# A fitted model's guesses for known or invented materials (not simulated directly)

ML-r2SCAN with HSE06 band edges gives TiPt3 in contact with F-terminated diamond(001) (remark: this method failed a lab check) an n-type Schottky barrier height of 1.2 eV.

ML-r2SCAN with HSE06 band edges gives ScNiGa2 on ZnO(10-10) (remark: this method failed a lab check) an n-type Schottky barrier height of -0.4 eV.

ML-r2SCAN with HSE06 band edges predicts that RhGe in contact with c-BN(001) (remark: this method failed a lab check) has an n-type Schottky barrier height of 3.5 eV.

ML-r2SCAN with HSE06 band edges gives NiSb in contact with Si(111), with H segregated at the interface (remark: this method failed a lab check) an n-type Schottky barrier height of 0.5 eV.

ML-r2SCAN with HSE06 band edges predicts that YNi in contact with CdS(10-10) (remark: this method failed a lab check) has an n-type Schottky barrier height of -0.1 eV.

ML-r2SCAN with HSE06 band edges predicts that NiSi2 in contact with O-terminated diamond(001) (remark: this method failed a lab check) has an n-type Schottky barrier height of 3.1 eV.

ML-r2SCAN with HSE06 band edges predicts that V5Si3 in contact with CdTe(001) (remark: this method failed a lab check) has an n-type Schottky barrier height of 0.4 eV.

ML-r2SCAN with HSE06 band edges gives ZrCo2 in contact with Ga2AsSb(110) (remark: this method failed a lab check) an n-type Schottky barrier height of 0.0 eV.

ML-r2SCAN with HSE06 band edges predicts that ZrSi on AlN(000-1) (remark: this method failed a lab check) has an n-type Schottky barrier height of 2.2 eV.

ML-r2SCAN with HSE06 band edges gives Lu in contact with GaN(000-1) (remark: this method failed a lab check) an n-type Schottky barrier height of 0.3 eV.

ML-r2SCAN with HSE06 band edges gives ScSb in contact with Si(111) (remark: this method failed a lab check) an n-type Schottky barrier height of 0.3 eV.

ML-r2SCAN with HSE06 band edges gives ZrNi2Ga in contact with InAlP2(001) (remark: this method failed a lab check) an n-type Schottky barrier height of 0.9 eV.

ML-r2SCAN with HSE06 band edges predicts that Rh3Se8 on InAlAs2(110) (remark: this method failed a lab check) has an n-type Schottky barrier height of 0.6 eV.

ML-r2SCAN with HSE06 band edges gives Y2Au on GaAs(110) (remark: this method failed a lab check) an n-type Schottky barrier height of 0.4 eV.

ML-r2SCAN with HSE06 band edges gives Sc5Si3 in contact with diamond(001) (remark: this method failed a lab check) an n-type Schottky barrier height of 4.0 eV.

ML-r2SCAN with HSE06 band edges predicts that ZrB2 in contact with β-Ga2O3(001) (remark: this method failed a lab check) has an n-type Schottky barrier height of 0.2 eV.

ML-r2SCAN with HSE06 band edges gives Nb3In on Ge(111) (remark: this method failed a lab check) an n-type Schottky barrier height of 0.5 eV.

ML-r2SCAN with HSE06 band edges gives HfNi2Ga in contact with O-terminated diamond(110) (remark: this method failed a lab check) an n-type Schottky barrier height of 3.7 eV.

ML-r2SCAN with HSE06 band edges predicts that YSn3 on 6H-SiC(000-1) (remark: this method failed a lab check) has an n-type Schottky barrier height of 2.1 eV.

ML-r2SCAN with HSE06 band edges gives AuSb2 on GaP(001) (remark: this method failed a lab check) an n-type Schottky barrier height of 1.3 eV.

ML-r2SCAN with HSE06 band edges predicts that NbSi2 in contact with diamond(110) (remark: this method failed a lab check) has an n-type Schottky barrier height of 4.3 eV.

ML-r2SCAN with HSE06 band edges predicts that ScNiGa2 in contact with SiGe(110) (remark: this method failed a lab check) has an n-type Schottky barrier height of 0.5 eV.

ML-r2SCAN with HSE06 band edges gives Gd5Si3 in contact with InAs(001) (remark: this method failed a lab check; 4f levels left out) an n-type Schottky barrier height of -0.6 eV.

ML-r2SCAN with HSE06 band edges gives Nb3Ga2 in contact with AlGaSb2(001) (remark: this method failed a lab check) an n-type Schottky barrier height of 0.6 eV.